Estimated by a model fitted to DFT

## Pm-3m ScRh3(110) on P-6m2 WC(10-10)
ML-predicted r²SCAN+rVV10 results
work of separation: 4.73 J/m²

## film of Ni<sub>3</sub>P(110) (I-4) on DyNiSb(100) (F-43m)
ML-predicted r²SCAN+rVV10 results
remark: this method failed a lab check: work of separation
work of separation: 2.43 J/m²

## film of TiRe(100) (Pm-3m) on ScNbO<sub>4</sub>(11-1) (P2/c)
ML-predicted r²SCAN+rVV10 results
remark: this method failed a lab check: work of separation
work of separation: 2.31 J/m²

## film of FeNi(100) (P4/mmm) on Nb<sub>3</sub>Se<sub>4</sub>(10-10) (P6<sub>3</sub>/m)
ML-predicted r²SCAN+rVV10 results
work of separation: 2.1 J/m²

## film of ScCl<sub>3</sub>(0001) (R-3) on BiNbO<sub>4</sub>(010) (Pnna)
ML-predicted r²SCAN+rVV10 results
work of separation: 0.16 J/m²

## C2/m CoGe(100) on P4/nmm CuMnAs(100)
ML-predicted r²SCAN+rVV10 results
work of separation: 2.56 J/m²

## film of Hf<sub>2</sub>Si(101) (I4/mcm) on MoP(10-11) (P-6m2)
ML-predicted r²SCAN+rVV10 results
work of separation: 4.09 J/m²

## Pm-3m LiTl(111) on Fm-3m MgO(100)
ML-predicted r²SCAN+rVV10 results
remark: this method failed a lab check: work of separation
work of separation: 0.72 J/m²

## film of ZrTe<sub>2</sub>(0001) (P-3m1) on Al<sub>2</sub>TiO<sub>5</sub>(011) (Cmcm)
ML-predicted r²SCAN+rVV10 results
remark: this method failed a lab check: work of separation
work of separation: 0.2 J/m²

## film of Cd(10-11) (P6<sub>3</sub>/mmc) on Ni<sub>5</sub>Ge<sub>3</sub>(110) (C2)
ML-predicted r²SCAN+rVV10 results
work of separation: 2.2 J/m²

## film of Ag(100) (Fm-3m) on InTe(100) (Fm-3m)
ML-predicted r²SCAN+rVV10 results
work of separation: 1.16 J/m²

## Fddd TiGe2(010) on P4/mmm NbRu(110)
ML-predicted r²SCAN+rVV10 results
work of separation: 3.54 J/m²